None of the values below was calculated or measured; each is a machine-learned estimate of what the named method would yield. Some random noise has been added.

The binding energy E_b (positive if bound) for neutral defects obtained with ML-estimated HSE06 for a Hf vacancy adjacent to a Re atom occupying a Hf lattice site in ordered Hf0.5Zr0.5O2 (Pc, no. 7, long-range-ordered alloy) is 2.4 eV.
Next is S-terminated Ti2SC(0001) coated with Sb(0001), with P at an areal density of 3.8 nm^-2 at the boundary (remark: not checked against measurements), where ML-estimated r²SCAN puts the film-substrate work of separation (including relaxation, with the impurity remaining on the surface where it is more stable) at 0.0 J m-2.
The predicted binding energy (positive if they attract) (between neutral defects) for the F–Cu complex ($\mathrm{F_{N}}$–$\mathrm{Cu_{i}}$) in hexagonal boron nitride, using ML-estimated HSE06, is 3.77 eV.
The short answer is that the ML-estimated HSE06 complex binding energy (positive = bound) for neutral defects for a defect pair of Cd at the Si position and a vanadium interstitial defect in zinc-blende SiGe (ordered alloy) is 1.8 eV.
Our ML-estimated r²SCAN+rVV10 estimate of the interfacial work of separation (both surfaces relaxed, impurity retained by the one that binds it more strongly) for the Ag(001)/MgF2(110) junction incorporating 1.0e15 atoms/cm² of O (remark: this method failed a lab check: a work of adhesion's change between two substrates) is 0.70 J m-2.
